Estimated by a model fitted to DFT

BiGaO<sub>3</sub>(010) [Pcca] on a ZnPtF<sub>6</sub>(01-12) [R-3] substrate | ML-estimated r2SCAN+rVV10 | work of separation: 0.43 J m-2
Ca<sub>4</sub>P<sub>2</sub>O(001) [I4/mmm] on a ThNiSn(110) [F-43m] substrate | ML-estimated r2SCAN+rVV10 | work of separation: 1.35 J m-2
TaAs(103) [I4<sub>1</sub>md] on a ZrMo<sub>2</sub>(110) [Fd-3m] substrate | ML-estimated r2SCAN+rVV10 | work of separation: 3.5 J m-2
I4/mcm Hf2Ge(101) on Fm-3m NaBr(100) | ML-estimated r2SCAN+rVV10 (remark: this method failed a lab check: work of separation) | work of separation: 0.57 J m-2
Pm-3m MgAg(110) on Pnma NdRhO3(001) | ML-estimated r2SCAN+rVV10 (remark: this method failed a lab check: work of separation) | work of separation: 2.6 J m-2
PtF<sub>4</sub>(010) [Fdd2] on a Rb<sub>2</sub>O(110) [Fm-3m] substrate | ML-estimated r2SCAN+rVV10 | work of separation: 2.44 J m-2
ErMg(110) [Pm-3m] on a ThTe(110) [Pm-3m] substrate | ML-estimated r2SCAN+rVV10 | work of separation: 1.98 J m-2
Ba<sub>2</sub>In<sub>2</sub>O<sub>5</sub>(100) [Ima2] on an InGaO<sub>3</sub>(11-20) [P6<sub>3</sub>/mmc] substrate | ML-estimated r2SCAN+rVV10 | work of separation: 2.4 J m-2
MgAg(110) [Pm-3m] on an Y<sub>3</sub>Ge<sub>4</sub>(001) [Cmcm] substrate | ML-estimated r2SCAN+rVV10 | work of separation: 1.62 J m-2
Pm-3m Ti3AlC(110) on I41/amd ThCl4(001) | ML-estimated r2SCAN+rVV10 (remark: this method failed a lab check: work of separation) | work of separation: 1.62 J m-2
Rh(111) [Fm-3m] on an ErMg(100) [Pm-3m] substrate | ML-estimated r2SCAN+rVV10 | work of separation: 4.37 J m-2
SrHfO<sub>3</sub>(010) [Pnma] on a ZnGa<sub>2</sub>Se<sub>4</sub>(001) [I-4] substrate | ML-estimated r2SCAN+rVV10 | work of separation: 1.28 J m-2
TmTl(110) [Pm-3m] on a ScB<sub>12</sub>(111) [Fm-3m] substrate | ML-estimated r2SCAN+rVV10 | work of separation: 3.41 J m-2
W(110) [Pm-3n] on a Zr<sub>5</sub>Ge<sub>3</sub>(10-10) [P6<sub>3</sub>/mcm] substrate | ML-estimated r2SCAN+rVV10 | work of separation: 4.24 J m-2
KSnAs(10-10) [P6<sub>3</sub>mc] on a ZrMo<sub>2</sub>O<sub>8</sub>(20-1) [C2/c] substrate | ML-estimated r2SCAN+rVV10 | work of separation: 0.96 J m-2
NaYS<sub>2</sub>(10-14) [R-3m] on a SiS<sub>2</sub>(010) [Ibam] substrate | ML-estimated r2SCAN+rVV10 | work of separation: 0.35 J m-2
HoS(100) [Fm-3m] on a Zr<sub>3</sub>Te(100) [I-4] substrate | ML-estimated r2SCAN+rVV10 | work of separation: 1.74 J m-2
Fm-3m SrO(100) on P42/mnm ZnF2(100) | ML-estimated r2SCAN+rVV10 | work of separation: 0.68 J m-2
TaS<sub>2</sub>(0001) [P6<sub>3</sub>/mmc] on a NbO(100) [Pm-3m] substrate | ML-estimated r2SCAN+rVV10 | work of separation: 2.66 J m-2
R-3m Ti8C5(01-12) on F-43m CuI(100) | ML-estimated r2SCAN+rVV10 (remark: this method failed a lab check: work of separation) | work of separation: 1.23 J m-2
TmIn<sub>3</sub>(111) [Pm-3m] on an Os(0001) [P6<sub>3</sub>/mmc] substrate | ML-estimated r2SCAN+rVV10 | work of separation: 3.37 J m-2
CaTiO<sub>3</sub>(010) [Pnma] on a ZnGa<sub>2</sub>Te<sub>4</sub>(100) [I-4] substrate | ML-estimated r2SCAN+rVV10 | work of separation: 0.31 J m-2
ScAl<sub>3</sub>(110) [Pm-3m] on a PbTiO<sub>3</sub>(100) [P4mm] substrate | ML-estimated r2SCAN+rVV10 (remark: this method failed a lab check: work of separation) | work of separation: 2.2 J m-2
Mg(0001) coating on LiGaO<sub>2</sub>(010) | ML-estimated r2SCAN+rVV10 (remark: this method failed a lab check: a work of adhesion's change between two substrates) | work of separation: 1.42 J m-2
Be(0001) coating on OsB<sub>2</sub>(110) | ML-estimated r2SCAN+rVV10 (remark: this method has passed no lab check, and failed one on pairs that react) | work of separation: 3.9 J m-2
ScVO<sub>4</sub>(101) [I4<sub>1</sub>/amd] on a Ca<sub>3</sub>GeO(121) [Imma] substrate | ML-estimated r2SCAN+rVV10 | work of separation: 1.84 J m-2
LaZn<sub>5</sub>(0001) [P6/mmm] on a MoO<sub>2</sub>(010) [P2<sub>1</sub>/c] substrate | ML-estimated r2SCAN+rVV10 | work of separation: 2.02 J m-2
RuO<sub>2</sub>(101) [P4<sub>2</sub>/mnm] on a FePt(101) [P4/mmm] substrate | ML-estimated r2SCAN+rVV10 | work of separation: 2.65 J m-2
AcH<sub>2</sub>(111) [Fm-3m] on a SrCuAs(0001) [P6<sub>3</sub>/mmc] substrate | ML-estimated r2SCAN+rVV10 (remark: this method failed a lab check: work of separation) | work of separation: 0.53 J m-2
Cd(10-10) [P6<sub>3</sub>/mmc] on a ScS(100) [Fm-3m] substrate | ML-estimated r2SCAN+rVV10 | work of separation: 0.81 J m-2
Fm-3m LaS(100) on Pmmn Cu3Ge(001) | ML-estimated r2SCAN+rVV10 | work of separation: 1.74 J m-2
ZrGe<sub>2</sub>(021) [Cmcm] on a HfSi<sub>2</sub>(021) [Cmcm] substrate | ML-estimated r2SCAN+rVV10 | work of separation: 2.99 J m-2